Estimated by a model fitted to DFT

1. VIr3(110) (Pm-3m)/NaF(100) (Fm-3m) stack: estimated r²SCAN+rVV10 (remark: this method failed a lab check: work of separation) work of separation 0.66 J/m²